YAlO3/InP insulator-semiconductor interface | ML-r2SCAN with hybrid band edges (remark: a learned potential made the glass; this method failed a lab check) | electron tunneling barrier: 2.68 eV
Sc12Lu3SmO24 (P1) | ML-r2SCAN+rVV10 | formation enthalpy: -3.90 eV per atom
Na6Ge3As4P2 (P6_3), temperature: 300 | ML-r2SCAN meta-GGA | κ_L (avg., isotopically pure, 300 K, r2SCAN-BTE): 0.73 W/mK
IrTi2VN4 (R-3m) | ML-r2SCAN meta-GGA | estimated band-gap energy: 0.00 eV
amorphous SiO2/HfO2 with an oxide layer of 75% Y and 25% Zr | ML-r2SCAN meta-GGA (remark: a learned potential made the glass; this method failed a lab check; the HfO2 is largely crystalline) | V_th shift: -0.307 V
Ni2Mo4N(111) slab (Fd-3m) | ML-r2SCAN meta-GGA | surface energy: 2.68 J/m^2
Lu2Pb2O7 (Fd-3m), lutetium-on-lead antisite (Lu(Pb)), in the growth regime where the defect forms most readily | ML-r2SCAN with HSE06 band edges (remark: further charges may be stable) | formation energy for E_F in the middle of the band gap: 1.64 eV
Cu9Cd6Sc10K3P10 (P3m1) | ML-DFT (PBEsol) | estimated band-gap energy: 0.00 eV
InAlN (In fraction 0.25)/InAlN (In fraction 0.1875) heterojunction (substrate: Al0.5625Ga0.4375N(0001)) | ML-HSE06 + spin-orbit coupling (remark: this method failed a lab check) | valence band lineup (first layer measured from the second layer): 0.13 eV
ZrC(100) [Fm-3m] on a Bi2MgO6(100) [P4_2/mnm] substrate | ML-r2SCAN+rVV10 with HSE06 band edges (remark: this method failed a lab check) | n-type barrier height: -0.86 eV
zirconium diantimonide (Cmcm) | ML-r2SCAN meta-GGA | average linear thermal expansivity at T = 300 K: 11.3 ×10⁻⁶ K⁻¹
cadmium thiogallate (Imma) | ML-r2SCAN meta-GGA | bulk modulus K: 70 GPa
CaZr0.75Sn0.25O3/KTa0.25Nb0.75O3 heterojunction (substrate: KTa0.25Sb0.75O3(001)) | an ML model of a dielectric-dependent hybrid + spin-orbit coupling (remark: this method failed a lab check) | conduction band lineup (second layer measured from the first layer): -3.00 eV
CoRbO (I4/mmm) | ML-r2SCAN+U | elastic shear modulus: 13.2 GPa
Nb3Ga2 in contact with N-terminated diamond(111) | ML-r2SCAN with HSE06 band edges (remark: this method failed a lab check) | n-type barrier height: 1.02 eV
W15Tc (Pm-3m), (221) surface | ML-r2SCAN meta-GGA | electron work function: 4.37 eV
GaY/ZrO2, interfacial oxygen 4.5 nm⁻² | ML-r2SCAN meta-GGA (remark: a learned potential made the glass; this method failed a lab check) | effective work function (EWF): 3.52 eV
glassy Se-Sr (39 at.% Sr, balance Se) | ML-r2SCAN with HSE06's shift (remark: a learned potential made the glass; this method failed a lab check) | estimated optical band gap E_g from the Tauc plot: 2.46 eV
glassy Sc-Ta-O (cation ratio Sc:Ta = 86:14) | ML-r2SCAN+rVV10 (remark: a learned potential made the glass) | density: 4.72 g/cm^3
SrP(10-10) [P-62m] covered by Zr3AlN(001) [Cmcm] | ML-r2SCAN+rVV10 (remark: this method failed a lab check) | ideal work of separation (W_sep): 1.88 J/m^2
Y2SiTe(10-14) slab (R-3m) | ML-r2SCAN+rVV10 | surface energy: 0.83 J/m^2
Ga2Sb2Ru2Pt5 (Pmn2_1) | ML-r2SCAN+rVV10 | elastic shear modulus: 65 GPa
CuLa3SiSe7 (P6_3), rhodium substituting for lanthanum (Rh(La)) | ML-DD-RSH-CAM (remark: further charges may be stable) | (0/+1) thermodynamic transition level above the valence band edge: 0.31 eV
Ta2La2CaN6(10-14) slab (R3) | ML-r2SCAN+rVV10 | surface energy: 1.65 J/m^2